These calculated values have been blurred a little, so none is exact

## diamond cubic Si, substitutional carbon on the silicon sublattice paired with nitrogen at a silicon site
approximate HSE06 results
binding energy (positive if they attract) (Fermi level at the conduction band's bottom): 0.92 eV

## MgO in Fm-3m, substitutional Na on the Mg sublattice beside substitutional N on the O sublattice
approximate HSE06 results
binding energy (positive if they attract) (N_O(-1) + Na_Mg(-1) → N_O–Na_Mg(-2)): -0.95 eV

## Hf0.5Zr0.5O2 in hafnia's polar orthorhombic form, with Hf and Zr in alternate (001) planes, single Sr atom replacing Hf paired with one Sc atom in place of a host Hf atom at nearest-neighbour distance
approximate HSE06 results
neutral complex dissociation energy: 0.57 eV

## beta-Ga2O3 in C2/m, F on O's site next to interstitial H
approximate HSE06 results
complex binding energy, F_O(+1) + H_i(+1) → F_O–H_i(+2): -0.57 eV

## zinc-blende SiGe, C_Si substitutional defect directly beside the As_Si substitutional defect, an ordered alloy
approximate HSE06 results
remark: As_Si–C_Si(+1) can rearrange into a lower defect; C_Si(0) can rearrange into a lower defect
binding energy (positive if they attract) (As_Si(+1) + C_Si(0) → As_Si–C_Si(+1)): 0.03 eV

## bixbyite Y2O3, F on O's site next to Zr on Y's site
approximate HSE06 results
stabilization energy of the pair in F_O(0) + Zr_Y(+1) → F_O–Zr_Y(+1): -0.16 eV

## wurtzite GaN, Ga vacancy in the first coordination shell of Sc on the Ga sublattice
approximate HSE06 results
remark: Sc_Ga–v_Ga can rearrange into a lower defect
equilibrium binding energy at the valence band's top: 0.05 eV

## bixbyite In2O3 in Ia-3, complex of the Al_In substitutional defect and the C_O substitutional defect at nearest-neighbour separation
approximate HSE06 results
remark: Al_In–C_O(+6) may not be converged; C_O(+6) may not be converged
binding energy at E_F = the host's own trapped hole's level: 0.89 eV

## crystalline InGaZnO4, with Ga and Zn ordered in rows, complex of the O vacancy and a vacant O site
approximate HSE06 results
binding energy (positive if they attract) (v_O(0) + v_O(0) → v_O–v_O(0)): 0.97 eV

## ferroelectric orthorhombic HfO2, nearest-neighbour pair of the V_O defect and a single Si atom replacing Hf
approximate HSE06 results
binding energy (positive if they attract) (Si_Hf(-2) + v_O(-1) → Si_Hf–v_O(-3)): 0.63 eV

## hexagonal La2O3, first-neighbour pair formed by Hf substituting for La and a single Zr atom replacing La
approximate HSE06 results
binding energy of the pair in charge state 0: 0.74 eV

## monoclinic ZrO2, carbon substituting for oxygen beside a carbon atom occupying an oxygen site
approximate HSE06 results
remark: a level of C_O–C_O may be missing
pair binding energy (C_O(+1) + C_O(+3) → C_O–C_O(+4)): 4.82 eV

## alpha-Al2O3 in R-3c, Ge substituting for Al adjacent to Zn at a site normally held by Al
approximate HSE06 results
binding energy (positive if they attract) (Ge_Al(-1) + Zn_Al(-1) → Ge_Al–Zn_Al(-2)): -0.33 eV

## germanium, C_Ge-F_i complex
approximate HSE06 results
binding energy (positive if they attract) (Fermi level at the valence band's top): 0.29 eV

## zinc-blende ZnSe, N substituting for Se and the H_i defect on neighbouring sites
approximate HSE06 results
binding energy at E_F = the conduction band's bottom: 0.4 eV

## Si2N2O in Cmc21, substitutional F on the O sublattice next to N on the O site
approximate HSE06 results
remark: the host may rearrange around F_O(0)
binding energy (positive if they attract) (between neutral defects): 3.33 eV